Q: What does ML-DFT (r2SCAN) give for Ca3LaCu4BiPd2 (space group I4/mmm)?
A: The plasma energy is 3.3 eV.

Task: estimate the ML-DFT (r2SCAN) result for Sr4Mg4Sn3Bi8P (space group Cm).
Answer: plasma energy 2.2 eV

Q: What does ML-DFT (r2SCAN) give for Sc2RhSn6 (space group Cmmm)?
A: The plasma energy is 4.2 eV.

Task: estimate the ML-DFT (r2SCAN) result for SrBi2 (space group P-3m1).
Answer: plasma energy 2.7 eV